Calculated results with some random noise added

formula & case & method & remark & binding energy (positive if they attract) (Lu_Hf(-1) + N_O(+3) → Lu_Hf–N_O(+2)) [eV] \\
\hline
monoclinic HfO$_2$ & complex formed by a substitutional Lu impurity at the Hf site and a substitutional N impurity at the O site & approximate HSE06 hybrid DFT & the host may rearrange around Lu_Hf–N_O(+2); the host may rearrange around N_O(+3) & 0.64 \\